Ba3Y4O9 (R3) was studied in ML-DFT (r2SCAN), where its bulk elastic modulus equals 110 GPa.
Nb₅Al₂Co₃Ir₄ (Pmmm) was studied in ML-DFT (r2SCAN), where its bulk elastic modulus equals 224 GPa.
Within ML-DFT (r2SCAN), Hf₂PtPr₂AuCo₂ (P4̄m2) is found to have a bulk elastic modulus of 112 GPa.
Cu₂RuO₅ (P2₁) was studied in ML-r2SCAN+rVV10, where its bulk elastic modulus equals 101 GPa.
Within ML-DFT (r2SCAN), Y₇Sb₃S₆NO₄ (P1) is found to have a bulk elastic modulus of 69 GPa.
Within ML-r2SCAN+U, KFeF₅ (C2/c) is found to have a bulk elastic modulus of 26.2 GPa.
Ca₂Co₂InW₃ (Cm) was studied in ML-DFT (r2SCAN), where its bulk elastic modulus equals 92 GPa.
Within ML-r2SCAN+rVV10, Nb₄AuB₂S (P6̄m2) is found to have a bulk elastic modulus of 198 GPa.
Cs2Ga2Ir2O7 (P-3m1) was studied in ML-DFT (r2SCAN), where its bulk elastic modulus equals 73 GPa.
Ni₃Pd₂Al₂ (C2/m) was studied in ML-DFT (r2SCAN), where its bulk elastic modulus equals 181 GPa.
Within ML-DFT (r2SCAN), Ca₆Hf₃In₁₄Rh₁₅Au (P6̄m2) is found to have a bulk elastic modulus of 104 GPa.
Within ML-r2SCAN+rVV10, TiNbFe₇Pd₇ (P6₃mc) is found to have a bulk elastic modulus of 182 GPa.
Y₂IrSi₃ (Fmmm) was studied in ML-DFT (LDA), where its bulk elastic modulus equals 126 GPa.
Sc₃Zr₂Al₄ (P6₃/mcm) was studied in ML-DFT (PBEsol), where its bulk elastic modulus equals 89 GPa.
Within ML-DFT (PBEsol), La₃Mg₂Pt₉ (Immm) is found to have a bulk elastic modulus of 141 GPa.
C₁₀H₇ClN₂O₂ (P2₁) was studied in ML-r2SCAN+rVV10, where its bulk elastic modulus equals 13.8 GPa.